Estimated by a model fitted to DFT

wurtzite BeO, diffusion of interstitial tantalum, +5 charge state by surrogate r2SCAN -> migration barrier 3.36 eV
AlN in P63mc, Ga migration by the vacancy mechanism, wurtzite, on N's site, paired with a vacancy of N, charge -1 by surrogate HSE06 -> migration barrier 4.86 eV